ML estimates

ML-DFT (r2SCAN) run on orthorhombic Cu2PO5H (space group Cccm), evaluated at temperature T = 300 K finished: lattice thermal conductivity κ_pure of isotopically pure material = 2.6 W/m·K
ML-r²SCAN+rVV10 with HSE06 band edges run on monolayer SnSe2 on Al(100) (remark: this method failed a lab check) finished: n-type SBH = 0.3 eV
ML-DFT (r2SCAN) run on amorphous SiO2/HfO2 interface modified by an oxide layer of 75 at.% V and 25 at.% Mg on a cation basis (remark: a learned potential made the glass; this method failed a lab check; the HfO2 is largely crystalline) finished: gate threshold voltage shift = -0.20 V
ML-r²SCAN+rVV10 run on single-layer SnSe2 supported on Co(10-10) finished: work per unit area to rigidly separate the interface = 4.9 J m⁻²
ML-DFT (r2SCAN) run on triclinic Pt6Ni3La2Ba3O21 (space group P-1) finished: estimated band gap = 1.2 eV
ML-DFT (r2SCAN) run on tetragonal Sc12Cs (space group I4/mmm) finished: ρ(300 K) = 117 micro-ohm cm
ML-r²SCAN+rVV10 run on trigonal SnSrTeO6 (space group P312) finished: estimated band gap = 3.5 eV
ML-HSE06 + SOC run on In0.0625Al0.875Ga0.0625N–In0.125Al0.75Ga0.125N heterointerface grown on GaN(0001) (remark: this method failed a lab check) finished: barrier height for holes going from In0.0625Al0.875Ga0.0625N to In0.125Al0.75Ga0.125N = -0.1 eV
ML-hybrid DFT (HSE06) run on cubic NbAg3S4 (space group P-43m), H interstitial (remark: further charges may be stable) finished: E(0/-1) - E_VBM = 1.8 eV
ML-DFT (r2SCAN) run on Rh, dilute solid solution of ruthenium finished: E_sol relative to the pure solute element = 0.1 eV
ML-DD-RSH-CAM with spin-orbit coupling run on trigonal Ca6Sm2O9 (space group P-3) (remark: 4f levels left out) finished: estimated band gap = 6.9 eV
ML-DFT (r2SCAN) run on amorphous Ge24Sb7Se27Te42 (remark: a learned potential made the glass) finished: dielectric constant κ (static) = 20
ML-DFT (r2SCAN) run on amorphous SiO2/HfO2 interface modified by an oxide layer of 50 at.% Ba and 50 at.% La on a cation basis (remark: a learned potential made the glass; this method failed a lab check; the HfO2 is largely crystalline) finished: gate threshold voltage shift = -1.06 V
ML-hybrid DFT (HSE06) run on rhombohedral YBO3 (space group R-3c) finished: clamped-ion dielectric permittivity ε(∞) = 3.1
ML-DFT (r2SCAN) run on rhombohedral HgSr2I4 (space group R-3m) finished: estimated band gap = 3.6 eV
ML-HSE06 + SOC run on In0.75Ga0.25As/GaAs on GaAs(001) (remark: this method failed a lab check) finished: barrier height for holes going from In0.75Ga0.25As to GaAs = 0.3 eV
ML-r²SCAN+rVV10 run on WGeSbSe glass (atomic ratio W:Ge:Sb:Se = 6:11:60:23) (remark: a learned potential made the glass) finished: Young's modulus of elasticity = 32 GPa
ML-r²SCAN+rVV10 run on film of cubic ZnS(110) on CeO2(111) (remark: this method failed a lab check) finished: ideal work of separation (W_sep) = 0.9 J m⁻²
ML-DFT (r2SCAN) run on CaFeAl2 (space group Cmcm) finished: rigidity modulus = 36 GPa
ML-r²SCAN+U+rVV10 run on orthorhombic Cu2OCl2 (space group Fddd) finished: rigidity modulus = 15 GPa
ML-r²SCAN+rVV10 with HSE06 band edges run on CaSnF6(01-12) with a MgPdF6(21-3-2) overlayer finished: barrier height for holes going from MgPdF6 to CaSnF6 = 0.6 eV
ML-DFT (r2SCAN) run on K2Y2Sb3Au3 (space group Cm), neutral Au vacancy, Au-rich finished: formation energy = 0.8 eV
ML-r²SCAN+U run on rhombohedral RhCuAgF6 (space group R32), evaluated at temperature T = 300 K finished: lattice thermal conductivity κ_pure of isotopically pure material = 1.4 W/m·K
ML-r²SCAN+D3 run on GaGeAsTeS glass (atomic ratio Ga:Ge:As:Te:S = 6:13:35:24:22) (remark: a learned potential made the glass) finished: form. energy = -0.1 eV/atom